Co₂ZnSiS₄ (#31) was studied in ML-DFT-r2SCAN, where its maximum polar-mode LO frequency ω_LO equals 520 cm-1.